According to ML-r2SCAN+rVV10, a cubic ScS(100)/monoclinic AlNbO4(20-1) junction (remark: this method failed a lab check) has a work of separation of 0.81 J/m².
According to ML-r2SCAN+rVV10, Fm-3m YSb(100) on P63/mmc Ti3Al(0001) (remark: this method failed a lab check) has a work of separation of 2.17 J/m².
At the ML-r2SCAN+rVV10 level, a rhombohedral MgTiO3(0001)/MAX-phase Zr2InN(10-10) junction, fit 3 (remark: this method failed a lab check) shows a work of separation of 1.21 J/m².
According to ML-r2SCAN+rVV10, a cubic GaN(100)/orthorhombic RuAs2(010) junction (remark: this method failed a lab check) has a work of separation of 2.86 J/m².
At the ML-r2SCAN+rVV10 level, a rock-salt MgO(100)/fcc Cu(111) junction (remark: this method failed a lab check) shows a work of separation of 0.94 J/m².
According to ML-r2SCAN+rVV10, P63/mmc Cd(10-11) on P6/mmm LaZn5(10-10), fit 3 (remark: this method failed a lab check) has a work of separation of 1.83 J/m².
According to ML-r2SCAN+rVV10, a tetragonal InGaAs2(100) [zincblende (110)]/cubic MgTe2(110) junction (remark: this method failed a lab check) has a work of separation of 0.75 J/m².
At the ML-r2SCAN+rVV10 level, Fm-3m LiBr(100) on Pm-3m KTaO3(100) (remark: this method failed a lab check) shows a work of separation of 0.44 J/m².
At the ML-r2SCAN+rVV10 level, a rhombohedral Ni3S2(10-11)/brownmillerite-type Ca2Al2O5(110) junction (remark: this method failed a lab check) shows a work of separation of 0.92 J/m².
At the ML-r2SCAN+rVV10 level, Pm-3m Sr3SnO(110) on Fm-3m Au(111) (remark: this method failed a lab check) shows a work of separation of 1.63 J/m².
According to ML-r2SCAN+rVV10, R-3m Th3N4(01-15) on I-42d AgGaS2(101) (remark: this method failed a lab check) has a work of separation of 1.33 J/m².
According to ML-r2SCAN+rVV10, a rhombohedral BiFeO3(11-20)/TiO2(101) (P4_2/mnm) junction, fit 2 (remark: this method failed a lab check) has a work of separation of 2.25 J/m².
According to ML-r2SCAN+rVV10, P63/mcm Ti5Si3(10-10) on P63/mmc Ru(0001) (remark: this method failed a lab check) has a work of separation of 5.41 J/m².
At the ML-r2SCAN+rVV10 level, a delafossite PtCoO2(0001)/tetragonal SrO2(001) junction (remark: this method failed a lab check) shows a work of separation of 3.06 J/m².
At the ML-r2SCAN+rVV10 level, Fm-3m MgO(100) on R-3m Ba2NF(10-14) (remark: this method failed a lab check) shows a work of separation of 0.78 J/m².
According to ML-r2SCAN+rVV10, a cubic SrTiO3(110)/tetragonal Ca4As2O(001) junction (remark: this method failed a lab check) has a work of separation of 0.88 J/m².
According to ML-r2SCAN+rVV10, P213 ZrOS(100) on P-3m1 PtTe2(0001) (remark: this method failed a lab check) has a work of separation of 0.73 J/m².
According to ML-r2SCAN+rVV10, a trigonal BaMg2P2(0001)/hexagonal AlN(0001)A junction (remark: this method failed a lab check) has a work of separation of 2.38 J/m².
At the ML-r2SCAN+rVV10 level, a rhombohedral AgScO2(11-20)/orthorhombic Na2PtO2(011) junction (remark: this method failed a lab check) shows a work of separation of 1.18 J/m².
According to ML-r2SCAN+rVV10, a monoclinic HfS3(001)/tetragonal BaO2(110) junction (remark: this method failed a lab check) has a work of separation of 0.39 J/m².
At the ML-r2SCAN+rVV10 level, a fcc Rh(100)/cubic KHgF3(110) junction (remark: this method failed a lab check) shows a work of separation of 1.60 J/m².
At the ML-r2SCAN+rVV10 level, a tetragonal ZrSiSe(001)/orthorhombic Ca2SnO4(010) junction (remark: this method failed a lab check) shows a work of separation of 0.58 J/m².
At the ML-r2SCAN+rVV10 level, a bcc Na(111)/rhombohedral RbErS2(0001) junction (remark: this method failed a lab check) shows a work of separation of 0.12 J/m².
According to ML-r2SCAN+rVV10, F-43m AlSb(100) on Ia-3 Mg3P2(110) (remark: this method failed a lab check) has a work of separation of 1.06 J/m².